Machine-learning estimates for real and hypothetical materials (not simulated directly).

With ML-r2SCAN+rVV10, we obtain for PtS (101) covered by GdScO$_3$ (100) a minimum atom–atom distance between film and substrate of 2.07 angstrom.
With ML-r2SCAN+rVV10, we obtain for MgF$_2$ (110) covered by Pd$_3$Sn (111) a minimum atom–atom distance between film and substrate of 2.40 angstrom.
Calculations on SiC (110) (F$\bar{4}$3m) covered by GeAsSe (001) with ML-r2SCAN+rVV10 yield a minimum atom–atom distance between film and substrate of 2.19 angstrom.
Calculations on AlInP$_2$ (001) [zincblende (100)] covered by Sc$_2$C (0001) with ML-r2SCAN+rVV10 yield a minimum atom–atom distance between film and substrate of 2.66 angstrom.
With ML-r2SCAN+rVV10, we obtain for Zr$_3$GeO$_8$ (101) covered by CuAu$_3$ (110) a minimum atom–atom distance between film and substrate of 1.97 angstrom.
Calculations on Pbcn W2C(101) on C2/c BiO2(111) with ML-r2SCAN+rVV10 yield a minimum atom–atom distance between film and substrate of 1.82 angstrom.
With ML-r2SCAN+rVV10, we obtain for tetragonal MoO$_2$ (101) covered by PtTe$_2$ (0001), fit 2 a minimum atom–atom distance between film and substrate of 2.90 angstrom.
With ML-r2SCAN+rVV10, we obtain for SrSb$_2$O$_6$ (11$\bar{2}$0) covered by FePd (101), fit 3 a minimum atom–atom distance between film and substrate of 1.87 angstrom.
Calculations on P4/nmm ZrSiSe(001) on Fd-3m Si(110), fit 2 with ML-r2SCAN+rVV10 yield a minimum atom–atom distance between film and substrate of 2.50 angstrom.
Calculations on ZnP$_2$ (001) covered by Sr$_2$Sn (001) with ML-r2SCAN+rVV10 yield a minimum atom–atom distance between film and substrate of 2.60 angstrom.
With ML-r2SCAN+rVV10, we obtain for AlSb (100) covered by LuIr$_2$ (100), fit 4 a minimum atom–atom distance between film and substrate of 2.44 angstrom.
Calculations on ThO$_2$ (111) covered by LaBi (100) with ML-r2SCAN+rVV10 yield a minimum atom–atom distance between film and substrate of 2.43 angstrom.
With ML-r2SCAN+rVV10, we obtain for Im-3m W(110) on F-43m NbFeSb(110), fit 2 a minimum atom–atom distance between film and substrate of 2.55 angstrom.
Calculations on LaRhO$_3$ (001) covered by hexagonal MoTe$_2$ (0001), fit 3 with ML-r2SCAN+rVV10 yield a minimum atom–atom distance between film and substrate of 2.85 angstrom.
With ML-r2SCAN+rVV10, we obtain for CoSi$_2$ (111) covered by Pt (110), fit 2 a minimum atom–atom distance between film and substrate of 2.27 angstrom.
Calculations on WS$_2$ (0001) covered by TaO$_2$ (100) with ML-r2SCAN+rVV10 yield a minimum atom–atom distance between film and substrate of 2.92 angstrom.
Calculations on TaON (100) covered by SrF$_2$ (111) with ML-r2SCAN+rVV10 yield a minimum atom–atom distance between film and substrate of 2.03 angstrom.
Calculations on MgWO$_4$ (010) covered by FeCo (110), fit 2 with ML-r2SCAN+rVV10 yield a minimum atom–atom distance between film and substrate of 2.04 angstrom.
Calculations on rhombohedral LaAlO$_3$ (11$\bar{2}$0) covered by HfN (100) with ML-r2SCAN+rVV10 yield a minimum atom–atom distance between film and substrate of 2.05 angstrom.
With ML-r2SCAN+rVV10, we obtain for P21/c MoO2(100) on I-42d CuBS2(103), fit 4 a minimum atom–atom distance between film and substrate of 1.60 angstrom.
Calculations on GaP (110) covered by CaP (10$\bar{1}$0) with ML-r2SCAN+rVV10 yield a minimum atom–atom distance between film and substrate of 2.40 angstrom.
Calculations on AgGaS$_2$ (101) covered by ZnSe (100) with ML-r2SCAN+rVV10 yield a minimum atom–atom distance between film and substrate of 2.31 angstrom.
With ML-r2SCAN+rVV10, we obtain for Ga$_4$GeO$_8$ (20$\bar{1}$) covered by LaCu$_2$ (0001) a minimum atom–atom distance between film and substrate of 2.28 angstrom.
Calculations on BiF$_3$ (100) covered by HoRh (110) with ML-r2SCAN+rVV10 yield a minimum atom–atom distance between film and substrate of 2.14 angstrom.